README: all listed values are machine-learned estimates of what the stated method would give and should not be cited as calculations or measurements. Some random noise has been added.

Checked the ML-predicted HSE06 trap binding energy (last interstitial only, all species neutral, positive if trapped) for the defect in silicon made by adding a single vanadium interstitial to a vacant site bordered by three Al in substitutional positions and got 1.7 eV.
The short answer is that the ML-predicted HSE06 attachment energy (one extra neutral interstitial joining a neutral cluster, positive if bound) for germanium containing the Hf_i defect attached to the Zn3V cluster is about 2.1 eV.
When substitutional Al on the Si site at the interface that Si(111) forms with LaRh3 (remark: an idealized interface) is treated with ML-predicted r2SCAN, the segregation energy per dopant atom is about -1.50 eV.
The value we adopt for the ML-predicted HSE06 pairing energy (isolated neutral defects minus neutral pair, positive if bound) of an extra C atom between lattice sites directly beside O substituting for Ge in SiGe is 2.9 eV.
For the pair dissociation energy (energy needed to split the neutral pair into isolated neutral defects) for the nearest-neighbour pair of the Ti_Si substitutional defect and S occupying one Si site in silicon, the ML-predicted HSE06 value is about 2.6 eV.
The table lists the ML-predicted r2SCAN interfacial segregation energy (energy at the preferred interface site, taking the semiconductor interior as zero) for one S atom in an interstitial position located at the Si(001)/Zr5Ge3 boundary (remark: an idealized interface) as -4.0 eV.
We consider substitutional Pt on the C site immediately neighbouring substitutional Mo in diamond, for which the ML-predicted HSE06 neutral-pair binding energy (positive when the pair is more stable than its separate neutral parts) is about 1.1 eV.
In the case of the Rh2Sb/Si(001) interface with the Pt_i defect (remark: an idealized interface), the minimum segregation energy (interface minus semiconductor interior, at the most favourable site) from ML-predicted r2SCAN is -2.0 eV.
For interstitial Li at the amorphous Si0.9Ge0.1O2/Si(001) interface (remark: an idealized interface; a learned potential made the glass), the ML-predicted r2SCAN segregation energy (energy change on moving the dopant from inside the semiconductor to its most stable interface site) is -2.8 eV.
Turning to an interface between VGe2 and Si(110) containing a single Ni interstitial (remark: an idealized interface), the ML-predicted r2SCAN interfacial segregation energy (energy at the preferred interface site, taking the semiconductor interior as zero) amounts to about -1.8 eV.
ML-predicted r2SCAN puts the segregation energy (negative when the best interface site is more stable than a site inside the semiconductor) for one Sc atom in an interstitial position located at the Si(111)/Hf5Ge3 boundary (remark: an idealized interface) at -3.39 eV.
The ML-predicted HSE06 result for the neutral-pair binding energy (positive when the pair is more stable than its separate neutral parts) of a complex of a single Au atom replacing Si and Bi at a site normally held by Zr at nearest-neighbour separation in zircon, ZrSiO4 is about 4.1 eV.
The ML-predicted HSE06 defect-pair binding energy (all species neutral, positive for attraction) for an extra B atom between lattice sites in the first coordination shell of substitutional N on the Ge site in SiGe is 3.93 eV.
ML-predicted r2SCAN+rVV10 | TiN(001) in contact with FeB-type TiSi(210) across an interface containing C impurities at 2.1e14 cm⁻² (remark: this method has passed no lab check, and failed one on pairs that react) | interfacial work of separation | 1.8 J/m2
Within ML-predicted HSE06, the binding energy (separated minus paired, all defects neutral) for a complex of Ru at an interstitial site and the Cu_Ti substitutional defect at nearest-neighbour separation in tetragonal SrTiO3 comes to 5.0 eV.
ML-predicted HSE06 puts the defect binding energy (pair and separate parts all uncharged, positive means bound) for a pair of adjacent defects in SiGe, ordered as zinc blende (the real alloy is random) comprising one Ca atom in place of a host Ge atom and the S-on-Si substitution at 3.1 eV.
